Approximate values from a learned model for known or invented materials

Ba4Y3SbF20 (C2/m, #12)
functional: ML-r²SCAN shifted to the HSE06 gap
estimated absorption onset energy minus bandgap: 0.086 eV

LuRu2Si2 (I4/mmm, #139)
functional: ML-r2SCAN
longitudinal acoustic velocity: 5.63 km s⁻¹

Zn3TaAs3O (P6_3, #173)
functional: ML-HSE06
below-gap reflectance: 0.257

Ba14PdSrO16 (P4/mmm, #123)
functional: ML-r²SCAN+U
elastic constant C13: 49 GPa

CoTa2F12 (P-1, #2)
functional: ML-r²SCAN+U
longitudinal acoustic velocity: 2.90 km s⁻¹

LiHoSe2 (R-3m, #166), temperature: 300 K
functional: ML-r²SCAN+rVV10
median v_g of heat-carrying phonons: 2.04 km s⁻¹

P4/nmm WO3(001) on Pnma ScAlO3(100)
functional: ML-r²SCAN+rVV10
dipole-induced potential shift at the interface: 0.16 eV

MgInPS (0001) surface (R3m, #160)
functional: ML-r2SCAN
estimated E_g(surface): 1.19 eV

La5InS4 (I4/m)
functional: ML-r²SCAN+rVV10
elastic constant C11: 146 GPa

PtHfRuS6 (P4_2nm, #102)
functional: ML-r²SCAN shifted to the HSE06 gap
maximum theoretical PV efficiency for a 0.5-micrometer-thick absorber (direct absorption only): 28.4 %

Cu2Ni2Ir2ZnAl (P-4m2, #115)
functional: ML-r2SCAN
σ_abs/V for a small spherical nanoparticle in water at λ = 700–1350 nm: 4.48 μm²/μm³

Pd2LiGe (P63/mmc)
functional: ML-r2SCAN
average volume per atom: 14.5 A^3/atom

cubic GaP(110)/cubic BaSnO3(100) junction, coincidence cell 3
functional: ML-r²SCAN+rVV10 with HSE06 band edges
conduction-band offset (film minus the substrate): 1.68 eV

La2NdTe3 (P-62m, #189)
functional: ML-r2SCAN
unscreened intraband plasma energy: 2.76 eV

PtCa2Ga5 (I4/mmm, #139)
functional: ML-r2SCAN
elastic constant C12: 35 GPa

orthorhombic AgCuS(100) with a tetragonal TaP(001) overlayer
functional: ML-r²SCAN+rVV10 with HSE06 band edges
remark: this method failed a lab check
Φ_Bp: 0.60 eV